BaSr2Sb2 (P-3m1), at 300 K by ML-r2SCAN+rVV10 → 90% thermal conductivity accumulation frequency 82 1/cm
ZnAl2SnP4 (I-42m, #121), temperature: 300 K by ML-r²SCAN → 90% thermal conductivity accumulation frequency 124 1/cm
NiNb2N4 (C2/c, #15), temperature: 300 K by ML-r²SCAN → 90% thermal conductivity accumulation frequency 212 1/cm
NaCoCl6 (R-3, #148), temperature: 300 K by ML-r2SCAN+U → 90% thermal conductivity accumulation frequency 110 1/cm
SrYCuSe2S (Cmcm, #63), temperature: 300 K by ML-r²SCAN → 90% thermal conductivity accumulation frequency 123 1/cm
Al6RuO12 (Pnna, #52), temperature: 300 K by ML-r²SCAN → 90% thermal conductivity accumulation frequency 269 1/cm
Ga2HfO5 (C2/c, #15), temperature: 300 K by ML-r2SCAN+U → 90% thermal conductivity accumulation frequency 245 1/cm
Sr9HfAl14Se18O14 (Cm, #8), temperature: 300 K by ML-r2SCAN+rVV10 → 90% thermal conductivity accumulation frequency 174 1/cm
ZnSO4 (Cmcm, #63), temperature: 300 K by ML-r²SCAN → 90% thermal conductivity accumulation frequency 209 1/cm
Cu2SiSeS2 (Imm2, #44), temperature: 300 K by ML-r2SCAN+rVV10 → 90% thermal conductivity accumulation frequency 79 1/cm
Ca4ZrTi3Ge4O20 (P-1), at 300 K by ML-r²SCAN → 90% thermal conductivity accumulation frequency 310 1/cm
CuMoSbO6 (P42nm), at 300 K by ML-r2SCAN+U → 90% thermal conductivity accumulation frequency 196 1/cm
ordered AgTbTe1.5S0.5 (C2, #5), temperature: 300 K by ML-r2SCAN+rVV10 → 90% thermal conductivity accumulation frequency 87 1/cm
LaAs3S6 (P2_1/m, #11), temperature: 300 K by ML-r2SCAN+rVV10 → 90% thermal conductivity accumulation frequency 110 1/cm
SrPbF4 (I41/amd), at 300 K by ML-r²SCAN → 90% thermal conductivity accumulation frequency 194 1/cm
Sc6ReO12 (R-3, #148), temperature: 300 K by ML-r²SCAN → 90% thermal conductivity accumulation frequency 251 1/cm
Mg2YInTe4 (Pm, #6), temperature: 300 K by ML-r2SCAN+rVV10 → 90% thermal conductivity accumulation frequency 105 1/cm
Hf9Mg3CoO23 (R-3, #148), temperature: 300 K by ML-r2SCAN+U → 90% thermal conductivity accumulation frequency 175 1/cm
CsRhSiS4 (C2/m, #12), temperature: 300 K by ML-r²SCAN → 90% thermal conductivity accumulation frequency 234 1/cm
BaAuOF (Cmme, #67), temperature: 300 K by ML-r²SCAN → 90% thermal conductivity accumulation frequency 136 1/cm
ordered Rb2K0.5Li0.5FeF6 (R-3m, #166), temperature: 300 K by ML-r²SCAN → 90% thermal conductivity accumulation frequency 192 1/cm
SnCo2S4 (Fd-3m, #227), temperature: 300 K by ML-r²SCAN → 90% thermal conductivity accumulation frequency 161 1/cm
Zr2V4FeCuO14 (C2, #5), temperature: 300 K by ML-r2SCAN+rVV10 → 90% thermal conductivity accumulation frequency 250 1/cm
Ba2Gd3Al3O21 (Cmcm, #63), temperature: 300 K by ML-r²SCAN → 90% thermal conductivity accumulation frequency 180 1/cm
WFeSe4 (P-6m2), at 300 K by ML-r2SCAN+rVV10 → 90% thermal conductivity accumulation frequency 114 1/cm
TbMn2V3Fe4CoO18 (Pm, #6), temperature: 300 K by ML-r2SCAN+U → 90% thermal conductivity accumulation frequency 181 1/cm
TaVO3F4 (P3m1, #156), temperature: 300 K by ML-r²SCAN → 90% thermal conductivity accumulation frequency 386 1/cm
ScWO4 (P2/c), at 300 K by ML-r2SCAN+U → 90% thermal conductivity accumulation frequency 231 1/cm
LuCrIrO6 (P-31c), at 300 K by ML-r2SCAN+U → 90% thermal conductivity accumulation frequency 152 1/cm
Co3Al2Ge3O12 (Ia-3d), at 300 K by ML-r2SCAN+U → 90% thermal conductivity accumulation frequency 410 1/cm
LaWO4 (I41md), at 300 K by ML-r2SCAN+U → 90% thermal conductivity accumulation frequency 210 1/cm
ScMg2VO6 (R3, #146), temperature: 300 K by ML-r2SCAN+U → 90% thermal conductivity accumulation frequency 239 1/cm